Machine-learning estimates (not simulated directly):

Crystal & Space group & Functional & High-frequency dielectric constant \\
\hline
RbNa2NpO5 & Immm & ML-r2SCAN & 3.47 \\